1. AlSiF6 (space group P21): ML-HSE06 ε∞ 1.9
2. AlCaLaO₄ (space group I4mm), (100)-oriented surface: an ML model of the study of adsorption in HSE06+D4 (starting from r²SCAN's structures) fluorine adsorption energy E_ads at the HSE06-D4 level 0.1 eV
3. Al₃BC₃ (space group P3̄c1): ML-r2SCAN G 67 GPa
4. bcc chromium, Ta at infinite dilution: ML-r2SCAN dissolution energy from the elemental solute 0.6 eV
5. BiB3O6 (space group Pca21): ML-r2SCAN heat of formation -2.3 eV/atom
6. AgNd₃S₇Si (space group P6₃), V(S)⁰, S-rich chemical potentials: ML-r²SCAN+rVV10 defect formation energy 2.8 eV
7. Mg7Be2Sb6As8 (space group I-4): ML-r2SCAN ε∞ 11
8. O₆PmRa₂Re (space group Fm3̄m): ML-HSE06 (remark: 4f levels left out) estimated VBM–CBM gap 0.7 eV
9. HfGe₂/AlGaN₂(101̄0) Schottky junction: ML-r2SCAN γ_int 0.5 J/m²
10. zirconium (Zr) (space group P6/mmm), Ir at infinite dilution: ML-r2SCAN dissolution energy from the elemental solute -0.8 eV
11. PbGeO₃/NaSbO₃ heterojunction, pseudomorphic on LaScO₃(001): an ML model of a dielectric-dependent hybrid + SOC (remark: this method failed a lab check) conduction band offset Ec(NaSbO₃) − Ec(PbGeO₃) 0.5 eV
12. CdSbS2Cl (space group Pnma), Li on Cd's site: ML-HSE06 (remark: further charges may be stable) (0/−1) thermodynamic transition level above the valence band edge 0.1 eV
13. cubic CdTe(100) on top of tetragonal LaCuOSe(101), lattice match 3: ML-r²SCAN+rVV10 (remark: this method failed a lab check) work of separation 0.6 J/m²
14. TaC(100) contact to WSSe monolayer (Se side down): ML-r²SCAN+rVV10 energy per unit area to separate the interface into unrelaxed slabs 0.5 J/m²
15. Fe₈Si (space group R3̄), (32̄1̄2)-oriented surface: ML-r2SCAN WF 4.1 eV
16. bilayer of CrSbS₄: ML-r²SCAN+rVV10 (remark: this method failed a lab check) work of separation 0.27 J/m²